# A fitted model's guesses

[ML-r²SCAN] a-Co-Sn-Zr (13 at.% Sn and 6 at.% Zr, balance Co) (remark: a learned potential made the glass; the modulus is about 15% above a fully relaxed glass's): Young's modulus = 126 GPa
[ML-r²SCAN] monoclinic Ag8Au2Ta (C2/m, no. 12): intraband plasma frequency = 4.30 eV
[ML-r2SCAN+rVV10] rhombohedral bismuth (R-3m, no. 166), dilute Ba impurity: enthalpy of dissolution of the solute from its elemental form = -1.31 eV
[ML-r2SCAN+rVV10 with HSE06 band edges] Pb(001) in contact with trigonal boria-structured B2O3(01−11): E_c − E_F at the interface = 2.64 eV
[ML-r2SCAN with HSE06 band edges] orthorhombic CdIn2SiAs4 (Pna2_1, no. 33), missing arsenic atom (V(As)) (remark: further charges may be stable): E(0/+) - E_VBM = 0.72 eV
[ML-r²SCAN] hexagonal La3ZnAlS7 (P6_3, no. 173), at 300 K: monoisotopic lattice thermal conductivity = 1.77 W/mK
[ML-r2SCAN+U] monoclinic Sr3Hf2MnO9 (C2/m, no. 12): conduction-band effective mass = 0.93 mₑ
[ML-r²SCAN] monoclinic Sr4IrPd (C2/c, no. 15): intraband plasma frequency = 2.32 eV
[ML-r²SCAN] Ca5Si3 in contact with InGaAs2(001): areal energy density of the interface = -0.96 J m⁻²
[ML-HSE06 with spin-orbit coupling where it matters, over all directions] Cu3ZnO4 (Pmma): conduction-band effective mass = 2.19 mₑ
[ML-r2SCAN+rVV10] amorphous Si50Al39B11 oxynitride with 20% N (remark: a learned potential made the glass): Young's modulus = 114 GPa
[ML-r²SCAN] monoclinic SrNb8O21 (P2/c, no. 13), (100) surface plane: surface energy per unit area = 0.91 J m⁻²
[ML-r2SCAN with HSE06 band edges] MoN in contact with InP(100) (remark: this method failed a lab check): E_c − E_F at the interface = 0.30 eV
[ML-r2SCAN+rVV10] TaRu(101) (P4/mmm)/Bi2O2Se(112) (I4/mmm), fit 2 (remark: this method failed a lab check): W_sep = 2.55 J m⁻²
[an ML model of the study of adsorption in HSE06+D4 (starting from r2SCAN's structures)] PdSc2Zr4 (R-3m), (0001) surface: HSE06-D4 adsorption energy of CO = -3.50 eV
[ML-r²SCAN] melt-quenched amorphous Al18.6Si16.8B1.9O59.6N3.1 (remark: a learned potential made the glass): static dielectric constant = 6.00
[an ML model of the study of adsorption in HSE06 (starting from r2SCAN's structures)] orthorhombic Si7C6 (P222_1, no. 17), (130) surface plane: sulfur adsorption energy calculated with the HSE06 hybrid functional = -1.78 eV
[ML-r2SCAN+rVV10] melt-quenched amorphous Se-As-Sb-Ge (18 at.% As, 15 at.% Sb and 8 at.% Ge, balance Se) (remark: a learned potential made the glass): Young's modulus = 16.5 GPa
[ML-HSE06+SOC] junction between ZnxCd1−xSe (x = 0.4375) and Zn0.4375Cd0.3125Mg0.25S0.375Se0.625 grown on In0.3125Ga0.6875As(110) (remark: this method failed a lab check): band offset CBM(Zn0.4375Cd0.3125Mg0.25S0.375Se0.625) − CBM(Zn0.4375Cd0.5625Se) = 0.27 eV
[ML-r²SCAN] cubic YbPtSb (Pm-3n, no. 223): room-temperature resistivity = 36.4 μΩ·cm
[ML-r2SCAN+U] monoclinic Na3Ca2MgSc3F18 (C2/c, no. 15): hole eff. mass = 20.4 mₑ
[ML-PBEsol] EuGa3Si2Ru2 (I4/mmm): room-temperature resistivity = 31.5 μΩ·cm
[ML-r²SCAN] body-centered cubic niobium, dilute Sr impurity: enthalpy of dissolution of the solute from its elemental form = 3.37 eV
[ML-r2SCAN+rVV10 with HSE06 band edges] Fm-3m Rh2P(111) on Fm-3m GeTe(100) (remark: this method failed a lab check): E_c − E_F at the interface = 0.40 eV